Surrogate-model predictions for materials that may not exist (not first-principles results)

Q: What does ML-r2SCAN+rVV10 give for SrZnCoSe3 (C2) (at a temperature of 300 K)?
A: The lattice thermal conductivity without isotope scattering is 1.6 W/(m K).